These calculated values have been blurred a little, so none is exact.

The approximate HSE06+SOC prediction for the conduction-band edge of the second layer above that of the first layer of a ZnSe₀.₃₁₂₅Te₀.₆₈₇₅/MgSe₀.₆₈₇₅Te₀.₃₁₂₅ heterostructure (substrate: InP(001)) is about 0.11 eV.
Going by approximate HSE06+SOC, the conduction-band edge of the second layer above that of the first layer for an Al₀.₅Ga₀.₅As₀.₉₃₇₅Sb₀.₀₆₂₅/In₀.₃₇₅Ga₀.₆₂₅As₀.₆₈₇₅Sb₀.₃₁₂₅ heterostructure (substrate: InP(001)) should be about -0.38 eV.
Within approximate HSE06+SOC, the conduction-band edge of the second layer above that of the first layer for an In₀.₃₁₂₅Ga₀.₆₈₇₅As₀.₄₃₇₅Sb₀.₅₆₂₅/GaAs₀.₁₈₇₅Sb₀.₈₁₂₅ heterostructure (substrate: InAs(001)) comes to about 0.28 eV.
Question: For an In₀.₃₇₅Al₀.₆₂₅As₀.₉₃₇₅Sb₀.₀₆₂₅/AlAs₀.₃₁₂₅P₀.₄₃₇₅Sb₀.₂₅ heterostructure (substrate: In₀.₂₅Ga₀.₇₅As(001)), what is the conduction-band edge of the second layer above that of the first layer in approximate HSE06+SOC? Answer: about -0.14 eV.
The value we adopt for the approximate HSE06+SOC conduction-band edge of the second layer above that of the first layer of an Al₀.₉₃₇₅Ga₀.₀₆₂₅As/Si₀.₀₃₁₂₅Ge₀.₉₆₈₇₅ heterostructure (substrate: GaAs(110)) (remark: this method failed a lab check: barrier for electrons) is -0.1 eV.
Property: conduction-band edge of the second layer above that of the first layer; system: an In₀.₁₈₇₅Ga₀.₈₁₂₅As₀.₆₂₅Sb₀.₃₇₅/In₀.₃₇₅Ga₀.₆₂₅P₀.₃₇₅Sb₀.₆₂₅ heterostructure (substrate: In₀.₇₅Ga₀.₂₅As(001)); approximate HSE06+SOC value: about 0.2 eV.
The conduction-band edge of the second layer above that of the first layer that approximate HSE06+SOC assigns to an In₀.₁₂₅Al₀.₈₇₅As₀.₀₆₂₅P₀.₁₂₅Sb₀.₈₁₂₅/In₀.₀₆₂₅Ga₀.₉₃₇₅P₀.₀₆₂₅Sb₀.₉₃₇₅ heterostructure (substrate: GaSb(001)) is about -0.29 eV.
We report the approximate HSE06+SOC conduction-band edge of the second layer above that of the first layer for a CdS/Hg₀.₃₇₅Mg₀.₆₂₅S heterostructure (substrate: ZnSe(001)) as 0.2 eV.
What does approximate HSE06+SOC give for the conduction-band edge of the second layer above that of the first layer of Si0.03125Ge0.96875/Si0.40625Ge0.59375 on Si(001)? -0.4 eV.
For an In₀.₈₇₅Ga₀.₁₂₅As₀.₈₇₅P₀.₁₂₅/In₀.₈₁₂₅Al₀.₁₈₇₅As₀.₈₇₅P₀.₁₂₅ heterostructure (substrate: InAs(001)), we find the approximate HSE06+SOC conduction-band edge of the second layer above that of the first layer to be 0.42 eV.
